Mg2Pb2O7 (P-1), Pb vacancy by ML-r²SCAN with HSE06 band edges (remark: further charges may be stable) -> ε(+1/0) − Ev 1.32 eV
ordered ZnTe0.125Se0.875 (F-43m), Ni_Zn defect by ML-r²SCAN with HSE06 band edges (remark: further charges may be stable) -> ε(+1/0) − Ev 0.15 eV
InAs (F-43m), Zr_In defect by ML-r²SCAN+rVV10 with HSE06 band edges (remark: further charges may be stable) -> ε(+1/0) − Ev 0.40 eV
Sr3MoN4 (C2), Mo_N defect by ML-r²SCAN with HSE06 band edges (remark: further charges may be stable) -> ε(+1/0) − Ev 2.05 eV
BaSr2O3 (Immm), K_Ba defect by ML-DD-RSH-CAM (remark: further charges may be stable) -> ε(+1/0) − Ev 0.78 eV
MgHgCd2S4 (I-42m), Al_Mg defect by ML-HSE06 (remark: further charges may be stable) -> ε(+1/0) − Ev 2.19 eV
wurtzite-stannite Cu2HgSiS4, Pd_Hg defect by ML-HSE06 (remark: further charges may be stable) -> ε(+1/0) − Ev 0.01 eV
C7H14Br2O3 (Pmn21), O_i defect by ML-r²SCAN with HSE06 band edges (remark: further charges may be stable) -> ε(+1/0) − Ev 0.66 eV